Surrogate-model predictions

[ML-HSE06] wurtzite GaN, Y_Ga-H_i pair (remark: shallow levels aren't counted): charge transition level (+1/-1) below the conduction band minimum = 0.37 eV
[ML-estimated HSE06] ceria (CeO2), interstitial N beside interstitial Cu (remark: shallow levels aren't counted): depth of the +5/+4 level below the CBM = 2.72 eV
[estimated HSE06] CuAu-type InGaAs2, nearest-neighbour pair of a single Sc atom replacing In and one F atom in place of a host As atom, an ordered alloy (remark: shallow levels aren't counted): distance of the +2/0 level below the conduction band = 0.18 eV
[surrogate HSE06] monoclinic ZrO2, substitutional Ta on the Zr sublattice beside Mn replacing a Zr atom (remark: shallow levels aren't counted): energy of the +2/+1 transition below the conduction band bottom = 4.29 eV
[ML-HSE06] C [Fd-3m], K_C substitutional defect directly beside one In atom in place of a host C atom (remark: shallow levels aren't counted): CBM-referenced depth of ε(+2/+1) = 4.98 eV
[surrogate HSE06] InGaZnO4 [P2/m], one Mn atom in an interstitial position immediately neighbouring the Zn-on-O substitution, an ordered alloy (remark: shallow levels aren't counted): +7/+6 level below the conduction band minimum = 2.44 eV
[ML-estimated HSE06] tetragonal SrTiO3, Fe_Ti-Fe_Ti complex (remark: shallow levels aren't counted): 0/-2 thermodynamic level below the CBM = 2.44 eV
[ML-predicted HSE06] anatase TiO2 [I41/amd], nearest-neighbor pair of Mg on the Ti site and C substituting for O (remark: shallow levels aren't counted): depth of the 0/-1 level below the CBM = 0.19 eV
[ML-HSE06] HfZrO4 [Pc], substitutional Al on the Hf site adjacent to the Re_Zr substitutional defect, an ordered alloy (remark: shallow levels aren't counted): CBM-referenced depth of ε(-1/-2) = 0.9 eV
[ML-estimated HSE06] diamond cubic Si, extra Na atom between lattice sites and an interstitial C atom on neighbouring sites (remark: shallow levels aren't counted): depth of the 0/-1 level below the CBM = 0.05 eV
[estimated HSE06] wurtzite ZnO [P63mc], nearest-neighbor pair of a vacancy on the zinc site and substitutional silver on the zinc sublattice (remark: shallow levels aren't counted): transition level below conduction band (-1/-2) = 1.31 eV
[ML-HSE06] zircon, ZrSiO4, C replacing an O atom next to Fe replacing a Zr atom (remark: shallow levels aren't counted): distance of the 0/-1 level below the conduction band = 2.77 eV
[ML-HSE06] β-Ga2O3, Sc_Ga substitutional defect and one I atom in place of a host O atom side by side (remark: shallow levels aren't counted): CBM-referenced depth of ε(+3/+2) = 3.6 eV
[ML-HSE06] zinc-blende GaP [F-43m], Sr_Ga-V_P pair (remark: shallow levels aren't counted): depth of the 0/-2 level below the CBM = 0.68 eV
[ML-estimated HSE06] wurtzite BeO, interstitial F atom and a single Fe interstitial side by side (remark: shallow levels aren't counted): distance of the +2/+1 level below the conduction band = 7.56 eV
[ML-HSE06] β-Si3N4 [P63/m], nearest-neighbor pair of Si in place of one N atom and a Mn_Si substitution (remark: shallow levels aren't counted): E_C − ε(+3/+2) = 5.13 eV
[surrogate HSE06] α-Al2O3, nearest-neighbor pair of a nitrogen interstitial and substitutional sulfur on the oxygen sublattice (remark: shallow levels aren't counted): transition level below conduction band (0/-1) = 4.29 eV
[ML-estimated HSE06] zinc-blende ZnS [F-43m], complex of cadmium replacing a zinc atom and tantalum replacing a zinc atom (remark: shallow levels aren't counted): transition level below conduction band (+1/0) = 0.5 eV
[surrogate HSE06] diamond-cubic Ge, complex of a Ga atom occupying a Ge site and an extra, interstitial N atom (remark: shallow levels aren't counted): E_C − ε(0/-1) = 0.05 eV
[ML-estimated HSE06] cubic In2O3, Fe on In's site next to Sn on In's site (remark: shallow levels aren't counted): charge transition level (+1/0) below the conduction band minimum = 0.5 eV
[surrogate HSE06] cubic Sc2O3 [Ia-3], N_O-Co_i pair (remark: shallow levels aren't counted): transition level below conduction band (+6/+4) = 4.96 eV
[ML-HSE06] zinc-blende GaAs, Ge-on-Ga substitution immediately neighbouring S occupying one As site (remark: shallow levels aren't counted): transition level below conduction band (+2/0) = 0.42 eV
[ML-estimated HSE06] baddeleyite-type HfO2, nearest-neighbor pair of Na substituting for Hf and Lu at a Hf site (remark: shallow levels aren't counted): transition level below conduction band (0/-1) = 4.82 eV
[ML-predicted HSE06] 4H-SiC [P63mc], 1NN complex of a single Co interstitial with Te at a site normally held by C (remark: shallow levels aren't counted): E_C − ε(+1/0) = 0.48 eV
[surrogate HSE06] rock-salt MgO, Sb_Mg-Y_Mg complex (remark: shallow levels aren't counted): distance of the -1/-2 level below the conduction band = 0.17 eV
[estimated HSE06] wurtzite AlN, missing aluminum atom beside substitutional lutetium on the aluminum sublattice (remark: shallow levels aren't counted): ε(0/-1) measured down from the conduction band edge = 3.85 eV
[surrogate HSE06] bulk 2H-WS2, Al on W's site next to In on W's site (remark: shallow levels aren't counted): transition level below conduction band (-2/-3) = 0.58 eV